ML estimates for materials that may not exist (not first-principles results)

crystal & theory & remark & ΔVT [V] \\
\hline
amorphous SiO2/HfO2 with an oxide layer of 75% Ge and 25% Nb & ML-r2SCAN & a learned potential made the glass; this method failed a lab check; the HfO2 is largely crystalline & -0.105 \\
amorphous SiO2–HfO2 dielectric stack incorporating a layer of Ba–Ge–O with cation fractions of 50% Ba and 50% Ge & ML-r2SCAN & a learned potential made the glass; this method failed a lab check; the HfO2 is largely crystalline & -0.804 \\
amorphous SiO2–HfO2 dielectric stack incorporating a layer of In–Al–O with cation fractions of 75% In and 25% Al & ML-r2SCAN & a learned potential made the glass; this method failed a lab check; the HfO2 is largely crystalline & -0.096 \\
amorphous SiO2–HfO2 dielectric stack incorporating a layer of Ce–Nb–O with cation fractions of 50% Ce and 50% Nb & ML-r2SCAN & a learned potential made the glass; this method failed a lab check; the HfO2 is largely crystalline & -0.437 \\
amorphous SiO2/HfO2 with an oxide layer of 75% Ag and 25% Ta & ML-r2SCAN & a learned potential made the glass; this method failed a lab check; the HfO2 is largely crystalline & -0.857 \\
amorphous SiO2–HfO2 dielectric stack incorporating a layer of Ac–Nb–O with cation fractions of 75% Ac and 25% Nb & ML-r2SCAN & a learned potential made the glass; this method failed a lab check; the HfO2 is largely crystalline & -0.502 \\
amorphous SiO2–HfO2 dielectric stack incorporating a layer of Nd–Lu–O with cation fractions of 75% Nd and 25% Lu & ML-r2SCAN & a learned potential made the glass; this method failed a lab check; the HfO2 is largely crystalline & -0.497 \\
amorphous SiO2–HfO2 dielectric stack incorporating a layer of La–Eu–O with cation fractions of 75% La and 25% Eu & ML-r2SCAN & a learned potential made the glass; this method failed a lab check; the HfO2 is largely crystalline & -0.597 \\
amorphous SiO2–HfO2 dielectric stack incorporating a layer of Gd–Sc–O with cation fractions of 75% Gd and 25% Sc & ML-r2SCAN & a learned potential made the glass; this method failed a lab check; the HfO2 is largely crystalline & -0.380 \\
amorphous SiO2/HfO2 with an oxide layer of 75% Cs and 25% Ca & ML-r2SCAN & a learned potential made the glass; this method failed a lab check; the HfO2 is largely crystalline & -1.981 \\
amorphous SiO2–HfO2 dielectric stack incorporating a layer of V–Y–O with cation fractions of 50% V and 50% Y & ML-r2SCAN & a learned potential made the glass; this method failed a lab check; the HfO2 is largely crystalline & -0.237 \\
amorphous SiO2–HfO2 dielectric stack incorporating a layer of C–Nb–O with cation fractions of 50% C and 50% Nb & ML-r2SCAN & a learned potential made the glass; this method failed a lab check; the HfO2 is largely crystalline & -0.351 \\
amorphous SiO2–HfO2 dielectric stack incorporating a layer of Li–Sm–O with cation fractions of 50% Li and 50% Sm & ML-r2SCAN & a learned potential made the glass; this method failed a lab check; the HfO2 is largely crystalline & -0.702 \\
amorphous SiO2–HfO2 dielectric stack incorporating a layer of Eu–Sm–O with cation fractions of 75% Eu and 25% Sm & ML-r2SCAN & a learned potential made the glass; this method failed a lab check; the HfO2 is largely crystalline & -0.427 \\
amorphous SiO2–HfO2 dielectric stack incorporating a layer of Na–Sr–O with cation fractions of 75% Na and 25% Sr & ML-r2SCAN & a learned potential made the glass; this method failed a lab check; the HfO2 is largely crystalline & -1.528 \\
amorphous SiO2–HfO2 dielectric stack incorporating a layer of Ca–Ag–O with cation fractions of 75% Ca and 25% Ag & ML-r2SCAN & a learned potential made the glass; this method failed a lab check; the HfO2 is largely crystalline & -1.034 \\
amorphous SiO2–HfO2 dielectric stack incorporating a layer of B–Ge–O with cation fractions of 75% B and 25% Ge & ML-r2SCAN & a learned potential made the glass; this method failed a lab check; the HfO2 is largely crystalline & -0.151 \\
amorphous SiO2–HfO2 dielectric stack incorporating a layer of Ga–Sn–O with cation fractions of 50% Ga and 50% Sn & ML-r2SCAN & a learned potential made the glass; this method failed a lab check; the HfO2 is largely crystalline & 0.045 \\
amorphous SiO2–HfO2 dielectric stack incorporating a layer of Eu–Sc–O with cation fractions of 50% Eu and 50% Sc & ML-r2SCAN & a learned potential made the glass; this method failed a lab check; the HfO2 is largely crystalline & -0.275 \\
amorphous SiO2/HfO2 with a mixed-oxide dipole layer (50% Ga, 50% La, 3.6×10¹⁴ cations/cm²) & ML-r2SCAN & a learned potential made the glass; this method failed a lab check; the HfO2 is largely crystalline & -0.357 \\
amorphous SiO2–HfO2 dielectric stack incorporating a layer of Ac–W–O with cation fractions of 75% Ac and 25% W & ML-r2SCAN & a learned potential made the glass; this method failed a lab check; the HfO2 is largely crystalline & -0.513 \\
amorphous SiO2–HfO2 dielectric stack incorporating a layer of Ca–Nd–O with cation fractions of 75% Ca and 25% Nd & ML-r2SCAN & a learned potential made the glass; this method failed a lab check; the HfO2 is largely crystalline & -0.815 \\
amorphous SiO2–HfO2 dielectric stack incorporating a layer of Ta–Rb–O with cation fractions of 75% Ta and 25% Rb & ML-r2SCAN & a learned potential made the glass; this method failed a lab check; the HfO2 is largely crystalline & -0.809 \\
amorphous SiO2/HfO2 with an oxide layer of 75% Ho and 25% Eu & ML-r2SCAN & a learned potential made the glass; this method failed a lab check; the HfO2 is largely crystalline & -0.374 \\
amorphous SiO2–HfO2 dielectric stack incorporating a layer of Y–U–O with cation fractions of 50% Y and 50% U & ML-r2SCAN & a learned potential made the glass; this method failed a lab check; the HfO2 is largely crystalline & -0.207 \\
amorphous SiO2/HfO2 with an oxide layer of 50% Ac and 50% Zr & ML-r2SCAN & a learned potential made the glass; this method failed a lab check; the HfO2 is largely crystalline & -0.408 \\
amorphous SiO2–HfO2 dielectric stack incorporating a layer of Tm–Ra–O with cation fractions of 50% Tm and 50% Ra & ML-r2SCAN & a learned potential made the glass; this method failed a lab check; the HfO2 is largely crystalline & -0.696 \\
amorphous SiO2–HfO2 dielectric stack incorporating a layer of Tb–Ti–O with cation fractions of 75% Tb and 25% Ti & ML-r2SCAN & a learned potential made the glass; this method failed a lab check; the HfO2 is largely crystalline & -0.299 \\
amorphous SiO2/HfO2 gate stack with 3.6×10¹⁴ cations/cm² in its TaO_x dipole layer & ML-r2SCAN & a learned potential made the glass; this method failed a lab check; the HfO2 is largely crystalline & -0.220 \\
amorphous SiO2–HfO2 dielectric stack incorporating a layer of Ac–Mo–O with cation fractions of 50% Ac and 50% Mo & ML-r2SCAN & a learned potential made the glass; this method failed a lab check; the HfO2 is largely crystalline & -0.459 \\
amorphous SiO2/HfO2 with an oxide layer of 75% Rb and 25% Al & ML-r2SCAN & a learned potential made the glass; this method failed a lab check; the HfO2 is largely crystalline & -1.631 \\
amorphous SiO2–HfO2 dielectric stack incorporating a layer of Ca–Dy–O with cation fractions of 75% Ca and 25% Dy & ML-r2SCAN & a learned potential made the glass; this method failed a lab check; the HfO2 is largely crystalline & -0.770 \\